Calculated results with some random noise added

Calculations on a pair made of substitutional germanium and an interstitial nickel atom in Si-I with approximate HSE06 hybrid DFT (remark: Ge_Si–Ni_i(0) is lower with its parts further apart) yield a complex binding energy (positive if bound) for Fermi level at the conduction band minimum of 0.3 eV.
With approximate HSE06 hybrid DFT, we obtain for Be on Al's site next to a vacancy of Al in zinc-blende AlAs [F-43m] (remark: Be_Al–v_Al can rearrange into a lower defect; v_Al can rearrange into a lower defect) a complex binding energy (positive if bound) for (Be(Al)–V(Al))′′′′ formed from Be(Al)′ + V(Al)′′′ of -1.38 eV.
Calculations on a pair made of tungsten at the hafnium position and an interstitial hydrogen atom in baddeleyite-type HfO₂ with approximate HSE06 hybrid DFT yield a trap depth E_c − E_t (+3/+2) of 3.11 eV.
Calculations on Hᵢ migration in fluorite-type CoSi₂ with approximate r2SCAN meta-GGA yield a migration barrier for 3D percolation of 0.35 eV.
Calculations on a pair made of aluminum at the zinc position and sodium at the zinc position in wurtzite ZnO with approximate HSE06 hybrid DFT (remark: a level of Na_Zn may be missing) yield a complex binding energy (positive if bound) for neutral pair from neutral constituents of 3.1 eV.
Calculations on a pair made of magnesium at the boron position and the boron vacancy in c-BN with approximate HSE06 hybrid DFT (remark: Mg_B–v_B(-4) may not be converged; Mg_B–v_B can rearrange into a lower defect; v_B(-3) may not be converged) yield a complex binding energy (positive if bound) for (Mg(B)–V(B))′′′′ formed from Mg(B)′ + V(B)′′′ of -1.95 eV.
With approximate HSE06 hybrid DFT, we obtain for Sc on Hf's site next to Y on Zr's site in HfZrO4 [Pc] (an ordered alloy) (remark: the host may rearrange around Sc_Hf–Y_Zr(+2); the host may rearrange around Sc_Hf(+1); the host may rearrange around Y_Zr(+1)) a complex binding energy (positive if bound) for (Sc(Hf)–Y(Zr))•• formed from Sc(Hf)• + Y(Zr)• of 0.57 eV.
With approximate HSE06 hybrid DFT, we obtain for F on O's site next to a vacancy of Al in theta-Al2O3 [C2/m] (remark: v_Al(-3) may not be converged) a complex binding energy (positive if bound) for (F(O)–V(Al))′′ formed from F(O)• + V(Al)′′′ of 3.12 eV.
With approximate HSE06 hybrid DFT, we obtain for a pair made of boron at the germanium position and antimony at the silicon position in zinc-blende SiGe (ordered alloy phase) a complex binding energy (positive if bound) for Fermi level at the conduction band minimum of 0.2 eV.
With approximate HSE06 hybrid DFT, we obtain for an interstitial hydrogen atom in beta-Ga₂O₃ (remark: at or just beyond a band edge in HSE06) a trap level E_t − E_v (+1/-1) of 4.57 eV.
Calculations on a pair made of niobium at the tin position and antimony at the tin position in tetragonal rutile SnO₂ with approximate HSE06 hybrid DFT yield a complex binding energy (positive if bound) for (Nb(Sn)–Sb(Sn))•• formed from Nb(Sn)• + Sb(Sn)• of -0.4 eV.
With approximate HSE06 hybrid DFT, we obtain for a pair made of selenium at the phosphorus position and silicon at the indium position in zinc-blende InP a complex binding energy (positive if bound) for Fermi level in the middle of the gap of -0.35 eV.
Calculations on a pair made of carbon at the oxygen position and hafnium at the silicon position in α-quartz SiO₂ with approximate HSE06 hybrid DFT (remark: C_O–Hf_Si(+2) may not be converged; C_O–Hf_Si(+1) may not be converged; the host may rearrange around C_O–Hf_Si(+1); the host may rearrange around C_O–Hf_Si(+2)) yield a trap depth E_c − E_t (+2/+1) of 4.93 eV.
With approximate HSE06 hybrid DFT, we obtain for F on S's site next to F on S's site in 2H-MoS2 [P63/mmc] a trap level E_t − E_v (+1/0) of 0.29 eV.
With approximate HSE06 hybrid DFT, we obtain for a pair made of magnesium at the zinc position and an interstitial hydrogen atom in monoclinic InGaZnO₄ [P2/m, no. 10] (ordered alloy phase) a complex binding energy (positive if bound) for neutral pair from neutral constituents of -0.35 eV.
Calculations on a pair made of carbon at the nitrogen position and the nitrogen vacancy in hexagonal GaN with approximate HSE06 hybrid DFT yield a complex binding energy (positive if bound) for Fermi level in the middle of the gap of 0.63 eV.
With approximate r2SCAN meta-GGA, we obtain for Be migration by the interstitial mechanism in SnO [P4/nmm] (tetragonal, charge +2) an E_mig within the (0 0 1) plane of 0.78 eV.
With approximate HSE06 hybrid DFT, we obtain for O on N's site next to Zr on Al's site in wurtzite AlN [P63mc] a complex binding energy (positive if bound) for Fermi level at the conduction band minimum of 1.81 eV.
Calculations on Wᵢ migration in monoclinic ZrO₂ (2+ charge state) with approximate HSE06 hybrid DFT yield a migration barrier along [1 0 1] of 3.17 eV.